{"formula": "SrZrO3/Sr0.5Ba0.5HfO3 heterojunction grown on NdGaO3(001)", "xc": "an ML model of a dielectric-dependent hybrid with spin–orbit coupling", "remark": "this method failed a lab check", "hole barrier from the first layer into the second [eV]": -0.03}
{"formula": "LaAl0.75Sc0.25O3/KTaO3 on LaGaO3(001)", "xc": "an ML model of a dielectric-dependent hybrid with spin–orbit coupling", "remark": "this method failed a lab check", "hole barrier from the first layer into the second [eV]": 0.20}
{"formula": "KTa0.75Nb0.25O3/BiAl0.5Sc0.5O3 on BaSnO3(001)", "xc": "an ML model of a dielectric-dependent hybrid with spin–orbit coupling", "remark": "this method failed a lab check", "hole barrier from the first layer into the second [eV]": -0.35}
{"formula": "β-Ga2O3/β-Al1.25In0.5Ga0.25O3 on β-Al0.5In0.25Ga1.25O3(010)", "xc": "an ML model of a dielectric-dependent hybrid with spin–orbit coupling", "remark": "this method failed a lab check", "hole barrier from the first layer into the second [eV]": 0.15}
{"formula": "Ag0.5K0.5NbO3/Ba0.5Sr0.5Zr0.25Ti0.75O3 heterojunction grown on LSAT(001)", "xc": "an ML model of a dielectric-dependent hybrid with spin–orbit coupling", "remark": "this method failed a lab check", "hole barrier from the first layer into the second [eV]": 0.59}
{"formula": "PbZr0.25Sn0.75O3/SrZr0.25Sn0.75O3 on KNbO3(001)", "xc": "an ML model of a dielectric-dependent hybrid with spin–orbit coupling", "remark": "this method failed a lab check", "hole barrier from the first layer into the second [eV]": 1.19}
{"formula": "CaTiO3/BiGa0.5Al0.5O3 heterojunction grown on KTa0.75Nb0.25O3(001)", "xc": "an ML model of a dielectric-dependent hybrid with spin–orbit coupling", "remark": "this method failed a lab check", "hole barrier from the first layer into the second [eV]": -0.64}
{"formula": "β-Ga1.5In0.5O3/β-Al0.25In0.5Ga1.25O3 heterojunction grown on β-Ga2O3(001)", "xc": "an ML model of a dielectric-dependent hybrid with spin–orbit coupling", "remark": "this method failed a lab check", "hole barrier from the first layer into the second [eV]": -0.07}
{"formula": "β-Ga1.75Al0.25O3/β-Al1.25In0.25Ga0.5O3 heterojunction grown on β-Ga2O3(010)", "xc": "an ML model of a dielectric-dependent hybrid with spin–orbit coupling", "remark": "this method failed a lab check", "hole barrier from the first layer into the second [eV]": 0.17}
{"formula": "β-AlGaO3/β-Ga1.25Al0.75O3 heterojunction grown on β-Al0.25In0.25Ga1.5O3(001)", "xc": "an ML model of a dielectric-dependent hybrid with spin–orbit coupling", "remark": "this method failed a lab check", "hole barrier from the first layer into the second [eV]": -0.05}
{"formula": "Sr0.5Ca0.5SnO3/SrHfO3 on SrTiO3(001)", "xc": "an ML model of a dielectric-dependent hybrid with spin–orbit coupling", "remark": "this method failed a lab check", "hole barrier from the first layer into the second [eV]": -0.32}
{"formula": "β-Ga1.5In0.5O3/β-Al0.5In0.25Ga1.25O3 heterojunction grown on β-Al0.5Ga1.5O3(−201)", "xc": "an ML model of a dielectric-dependent hybrid with spin–orbit coupling", "remark": "this method failed a lab check", "hole barrier from the first layer into the second [eV]": 0.18}